## Na3Li3P2 (P21/m)
ML-r²SCAN results
direction-averaged phonon thermal conductivity of the isotopically pure crystal at 300 K from the Boltzmann transport equation with r2SCAN: 1.46 W m-1 K-1